Approximate values: calculated results with some random noise added.

With exchange and correlation described by approximate HSE06, the metastable donor ionization energy (0/+) for a defect pair of a native O interstitial and a Si-for-Al substitution in corundum (Al₂O₃) is about 3.63 eV.
With approximate PBE0, the acceptor ionization energy (-/0) for a defect pair of a Ta-for-Hf substitution and a Lu-for-Hf substitution in monoclinic HfO₂ is 5.50 eV.
The approximate r2SCAN band offset VBM(Si₀.₅Ge₀.₅) − VBM(Si) for the interface between the Si₀.₅Ge₀.₅ film and the Si(110) substrate (remark: the alloy is an ordered stand-in) is about 0.57 eV.
Approximate r2SCAN segregation energy from bulk GaSb for Ge in place of Ga at the interface of InAs on GaSb(001) (1.33×10¹⁴ per cm²): -0.1 eV.
The approximate r2SCAN data give the 3D migration energy E_m (upper bound) for vanadium migration by the interstitial mechanism in SiC (P63mc, 4H, charge 0, unpaired electrons: 1) (remark: The lowest form's or the saddle's largest moves, in the smaller cell and then in HSE06, add up to over 0.8 Å, so HSE06's value is less sure) as 3.71 eV.
We report the approximate r2SCAN E_rel (In site, In₀.₅Ga₀.₅As interior, main interface site = 0) for Zn substituting for Ga or In at the In₀.₅Ga₀.₅As/InP(001) interface (impurity sheet density 1.43×10¹⁴ cm⁻²) as about 0.0 eV.
Modelling the VSe₂/GeS monolayer junction (remark: this method failed a lab check: a barrier's change between two contacts, against spectra) with approximate r²SCAN+rVV10 with HSE06 band edges, one finds that the Schottky barrier height for holes is 0.49 eV.
Our approximate HSE06 estimate of the acceptor ionization energy (-/0) for a defect pair of a native C interstitial and a Sc-for-Si substitution in 4H-SiC is about 2.07 eV.
The approximate r²SCAN+rVV10 with HSE06 band edges prediction for the band offset VBM(MoSe₂) − VBM(TiO₂) of a MoSe₂ (0001)/TiO₂ (110) (P4₂/mnm) junction is 2.76 eV.
Method: approximate HSE06; property: E_bind for Fermi level at the conduction band minimum (isolated defects minus complex); structure: Si on Zr's site next to Si on Zr's site in monoclinic ZrO2 (P21/c) (remark: some electrons of Si_Zr–Si_Zr(-2) may be the host's own; some electrons of Si_Zr(-2) may be the host's own); value: about -0.05 eV.
As for Ti migration by the interstitial mechanism in HfO2 (P21/c, monoclinic, charge +2) (remark: If the spin changes on the way, to 2 unpaired electrons, the barrier in r2SCAN could be as low as 2.66 eV; If the spin changes on the way, to 2 unpaired electrons, the barrier in HSE06 could be as low as 2.61 eV), the migration energy (E_m) parallel to [1 0 1] with approximate HSE06 comes out at 2.91 eV.
The approximate HSE06 (3-/2-) level relative to the valence band maximum for a defect pair of a Mg-for-Si substitution and a Mg-for-Si substitution in 4H-SiC (remark: Mg_Si–Mg_Si can rearrange into a lower defect) is about 1.21 eV.
Q: What is the approximate r2SCAN (2+/3+) level relative to the valence band maximum for a defect pair of a native Si interstitial and substitutional Sb in Si? A: about -0.1 eV.
Modelling the AlGaN (Al fraction 0.75)/AlGaN (Al fraction 0.4375) interface, (0001) orientation, at the in-plane lattice constant of AlN with approximate HSE06 with spin–orbit coupling, one finds that the band offset CBM(Al₀.₄₃₇₅Ga₀.₅₆₂₅N) − CBM(Al₀.₇₅Ga₀.₂₅N) is -0.09 eV.
